| Compound | Space group | Case | Method | Remark | Result |
|---|---|---|---|---|---|
| amorphous indium lanthanum zinc oxide (In0.44La0.32Zn0.24O1.38) | - | - | ML-r²SCAN+rVV10 | a learned potential made the glass | ρ 6.4 g/cm³ |
| In0.0625Al0.5625Ga0.375N–InAlN (In fraction 0.25) heterointerface, pseudomorphic on In0.125Al0.875N(0001) | - | - | ML-HSE06 + SOC | this method failed a lab check | conduction band offset Ec(In0.25Al0.75N) − Ec(In0.0625Al0.5625Ga0.375N) -0.4 eV |
| amorphous silicon lanthanum magnesium oxide (Si0.48La0.47Mg0.05O1.715) | - | - | ML-r²SCAN | a learned potential made the glass | ε(0) 14 |
| rhombohedral Ca3Mg2As2Te2 | R-3m, No. 166 | - | ML-r²SCAN | - | high-frequency dielectric constant ε∞ (r2SCAN) 6.8 |
| cubic LaY3Te6 | Ia-3, No. 206 | interstitial B atom | an ML model of the study of a defect (r²SCAN, against HSE06's band edges, with one trapped carrier's self-interaction removed) | further charges may be stable | ΔEf of the defect at midgap under optimal growth conditions for its formation 3.2 eV |
| monoclinic RbBeInF4 | P21/m, No. 11 | - | ML-r²SCAN+rVV10 | - | conduction-band effective mass 0.8 mₑ |
| tetragonal CdIn2Te4 | I-4, No. 82 | - | ML-r²SCAN+rVV10 | - | isotope-pure κph at room temperature, averaged over directions (BTE, r2SCAN) 2.7 W/m·K |
| CsPrCaF6 | P21/m | - | ML-r²SCAN | - | effective mass of holes 10 mₑ |
| orthorhombic Os2Si3 | Pbcn, No. 60 | Mn substituting for Si | ML-HSE | further charges may be stable | donor level (0/+1) above Ev 0.2 eV |
| TiIn2Co2Si14 | Cm | neutral Co vacancy, Co-rich | ML-r²SCAN | - | E_f 2.8 eV |
| TaIr/BAs (001) metal-semiconductor junction | - | - | ML-r²SCAN with HSE06 band edges | this method failed a lab check | n-SBH 1.2 eV |
| tetragonal AgZn2AlS4 (1 0 1) surface | I-42m, No. 121 | from the bulk band edges | ML-HSE | - | ionisation energy 6.7 eV |